Within ML-DFT (r2SCAN), the (01-12) surface of V9C4Se8 [R-3m] is found to have a γ_surf of 0.75 J/m2. Within ML-DFT (PBEsol), a (210) slab of Cr₂TcSi (chromium technetium silicide) [F4̄3m] is found to have a γ_surf of 3.16 J/m2. A (201) slab of Sr₂Fe₃O₃Se₂ [Pbam] was studied in ML-DFT (r2SCAN), where its γ_surf equals 0.67 J/m2. A (110) slab of copper(II) selenide [Fm3̄m] was studied in ML-DFT (r2SCAN), where its γ_surf equals 0.42 J/m2. A (101̄3) slab of intermetallic NiPt₅ [P6/mmm] was studied in ML-DFT (r2SCAN), where its γ_surf equals 1.79 J/m2. Within ML-DFT (r2SCAN), a (301) slab of intermetallic Cu₄Pt₅ [I4/mmm] is found to have a γ_surf of 1.63 J/m2. A (101̄1) slab of intermetallic NbMg₂ [P6₃/mmc] was studied in ML-DFT (r2SCAN), where its γ_surf equals 1.33 J/m2. The (311) surface of Sc2ZnIn [Fm-3m] was studied in ML-DFT (r2SCAN), where its γ_surf equals 1.40 J/m2. Within ML-DFT (LDA), a (101) slab of intermetallic La₃Ag [Imm2] is found to have a γ_surf of 0.92 J/m2. A (101̄2) slab of intermetallic MgAuSn [P6₃/mmc] was studied in ML-r2SCAN+rVV10, where its γ_surf equals 0.73 J/m2. A (001) slab of LaSc₂Si₂C [P4/mmm] was studied in ML-DFT (r2SCAN), where its γ_surf equals 1.10 J/m2. Within ML-DFT (r2SCAN), the (11-20) surface of MgTa3Ti3Ru7 [R-3] is found to have a γ_surf of 2.75 J/m2.